Estimates, from a fitted model

Each compound, then its ML-estimated energy gap [electron volts]
Cd3O10Te2W 3.8
CdCuC4Se4N4 2.7
CdBrI 3.8
Zn2SnS4 2.6
Al1.2In0.8O3 4.7
Ca2In(TbO2)4 4.3
Hf0.09Sn2.91N4 1.8
CsHgO3Y [#63] 3.5
SiSnZn2PtSe8 1.5
ordered K1.5Rb0.5O 2.8
Ag2SbI5 2.0
Rb0.0192Cu0.3008Bi2Se3 0.67
Mg(VO3)2·2H2O 3.2
Be3Bi0.94Sb1.06 0.21
Gd3Sb5Se12 0.78
RbBiC4O4N4 3.7
Cd3P1.94As0.06 0.57
Co0.97Ni0.03Cu2O3 1.4
Rb3Nb2AsS11 2.0
CuNi(CAs)4 1.7
CeSnHgS4 1.8
AgFeTe2S2Ru 0.24
Ge0.79Sn0.21Sc2Te4 0.51
Tl2TeI3Br3 1.6
Sb3Se4 1.1
Sn0.3Pb0.7S 0.77
YAgHfS4 1.9
In4Cl7 3.4
Sb4Te11Pb4 0.35
Rb4Zr2InAg5S10 2.3
CrTeCl 1.1
K2GePbBr6 2.4